Estimated by a model fitted to DFT

We ran ML-estimated DFT-HSE06 on the complex formed by a substitutional La impurity at the Hf site and a substitutional Li impurity at the Hf site in ferroelectric orthorhombic hafnium oxide (remark: shallow levels aren't counted) and found that its transition level ε(0/-1) measured down from the CBM is 4.95 eV.
When Si on Al's site next to Si on Al's site in theta-Al2O3 (space group C2/m) is calculated with ML-predicted DFT-HSE06 (remark: shallow levels aren't counted), the transition level ε(0/-2) measured down from the CBM is 0.04 eV.